Output of a DFT surrogate for known or invented materials.

According to ML-r²SCAN+rVV10, Ti (0001) on Mo<sub>2</sub>C (110) (remark: this method failed a lab check) has a work of separation of 5.21 J m-2.